Ge0.24Te0.42Se0.34 glass; ML-r²SCAN with HSE06's shift (remark: a learned potential made the glass; this method failed a lab check); estimated Tauc band gap 0.92 eV
Bi-S glass (50 at.% S, balance Bi); ML-r²SCAN with HSE06's shift (remark: a learned potential made the glass; this method failed a lab check); estimated Tauc band gap 1.12 eV
Zr0.44Ti0.31Te0.25O2 glass; ML-r²SCAN with HSE06's shift (remark: a learned potential made the glass; this method failed a lab check); estimated Tauc band gap 3.96 eV
Mg0.77La0.23O1.11 glass; ML-r²SCAN with HSE06's shift (remark: a learned potential made the glass; this method failed a lab check); estimated Tauc band gap 4.89 eV